amorphous BC2N2 (density 3.587 g/cm³) by ML-r²SCAN+rVV10 (remark: a learned potential made the glass) => elastic modulus 687 GPa
amorphous H-Ti (41 at.% Ti, balance H, density 1.691 g/cm³) by ML-r²SCAN+rVV10 (remark: a learned potential made the glass) => elastic modulus 98 GPa
amorphous Y-Se-Ge (35 at.% Se and 21 at.% Ge, balance Y) by ML-r²SCAN+rVV10 (remark: a learned potential made the glass) => elastic modulus 62 GPa
amorphous Fe-Hf-Si-Ni (14 at.% Hf, 12 at.% Si and 9 at.% Ni, balance Fe) by ML-r²SCAN (remark: a learned potential made the glass; the modulus is about 15% above a fully relaxed glass's) => elastic modulus 140 GPa
amorphous Y-Zr-Si-O (cation ratio Y:Zr:Si = 78:18:4) by ML-r²SCAN+rVV10 (remark: a learned potential made the glass) => elastic modulus 117 GPa
amorphous AsTe3 by ML-r²SCAN+rVV10 (remark: a learned potential made the glass) => elastic modulus 18.8 GPa
amorphous B44W35In21 oxynitride with 25% N by ML-r²SCAN+rVV10 (remark: a learned potential made the glass) => elastic modulus 67 GPa
a-Ta17.6Al6.6Zr5.7Te1.6O68.5 by ML-r²SCAN+rVV10 (remark: a learned potential made the glass) => elastic modulus 101 GPa
a-Sn20.6Al8.4Zn4In3.7O63.3 by ML-r²SCAN+rVV10 (remark: a learned potential made the glass) => elastic modulus 132 GPa
amorphous Fe-Co-B (27 at.% Co and 16 at.% B, balance Fe) by ML-r²SCAN (remark: a learned potential made the glass; the modulus is about 15% above a fully relaxed glass's) => elastic modulus 169 GPa
amorphous Hf26.5Ti9.3O49.4N14.8 by ML-r²SCAN+rVV10 (remark: a learned potential made the glass) => elastic modulus 156 GPa
amorphous Zr-Zn-Ta-P (11 at.% Zn, 10 at.% Ta and 8 at.% P, balance Zr) by ML-r²SCAN (remark: a learned potential made the glass; the modulus is about 15% above a fully relaxed glass's) => elastic modulus 87 GPa
amorphous Se-Sb-Te-S (27 at.% Sb, 17 at.% Te and 5 at.% S, balance Se) by ML-r²SCAN+rVV10 (remark: a learned potential made the glass) => elastic modulus 19.4 GPa
amorphous Al59Zr23Y18 oxide by ML-r²SCAN+rVV10 (remark: a learned potential made the glass) => elastic modulus 137 GPa
amorphous Fe-P-B-Y (8 at.% P, 7 at.% B and 7 at.% Y, balance Fe) by ML-r²SCAN (remark: a learned potential made the glass; the modulus is about 15% above a fully relaxed glass's) => elastic modulus 127 GPa
amorphous Si74Ta21Sn5 oxide by ML-r²SCAN+rVV10 (remark: a learned potential made the glass) => elastic modulus 67 GPa
amorphous W-Ta-La (24 at.% Ta and 8 at.% La, balance W) by ML-r²SCAN (remark: a learned potential made the glass; the modulus is about 15% above a fully relaxed glass's) => elastic modulus 146 GPa
amorphous zirconium tantalum germanium oxide (Zr0.42Ta0.39Ge0.19O2.195) by ML-r²SCAN+rVV10 (remark: a learned potential made the glass) => elastic modulus 102 GPa
amorphous scandium silicon oxide (Sc0.59Si0.41O1.705) by ML-r²SCAN+rVV10 (remark: a learned potential made the glass) => elastic modulus 102 GPa
amorphous Hf-H (31 at.% H, balance Hf, density 1.858 g/cm³) by ML-r²SCAN+rVV10 (remark: a learned potential made the glass) => elastic modulus 97 GPa
amorphous lead barium bismuth oxide (Pb0.58Ba0.24Bi0.18O1.09) by ML-r²SCAN+rVV10 (remark: a learned potential made the glass) => elastic modulus 30.2 GPa
amorphous Co86B9Ta5 by ML-r²SCAN (remark: a learned potential made the glass; the modulus is about 15% above a fully relaxed glass's) => elastic modulus 165 GPa
amorphous Zr31.7Sr6.4Sc2O34.1N25.8 by ML-r²SCAN+rVV10 (remark: a learned potential made the glass) => elastic modulus 122 GPa
amorphous C-Si-Cu (28 at.% Si and 5 at.% Cu, balance C, density 2.391 g/cm³) by ML-r²SCAN+rVV10 (remark: a learned potential made the glass) => elastic modulus 197 GPa
amorphous Zr78W22 by ML-r²SCAN (remark: a learned potential made the glass; the modulus is about 15% above a fully relaxed glass's) => elastic modulus 75 GPa
amorphous Si0.865N0.135:H (26 at.% H, density 2.093 g/cm³) by ML-r²SCAN+rVV10 (remark: a learned potential made the glass) => elastic modulus 82 GPa
amorphous Al21.2In20.3O50.9N7.6 by ML-r²SCAN+rVV10 (remark: a learned potential made the glass) => elastic modulus 126 GPa
amorphous Se-Hf (27 at.% Hf, balance Se) by ML-r²SCAN+rVV10 (remark: a learned potential made the glass) => elastic modulus 35.5 GPa
amorphous zirconium lead oxide (Zr0.55Pb0.45O1.55) by ML-r²SCAN+rVV10 (remark: a learned potential made the glass) => elastic modulus 60 GPa
amorphous aluminum silicon boron zirconium oxide (Al0.51Si0.32B0.1Zr0.07O1.695) by ML-r²SCAN+rVV10 (remark: a learned potential made the glass) => elastic modulus 98 GPa
amorphous Si64C24H9N3 at 2.078 g/cm³ by ML-r²SCAN+rVV10 (remark: a learned potential made the glass) => elastic modulus 102 GPa
amorphous niobium lanthanum aluminum oxide (Nb0.45La0.4Al0.15O1.95) by ML-r²SCAN+rVV10 (remark: a learned potential made the glass) => elastic modulus 82 GPa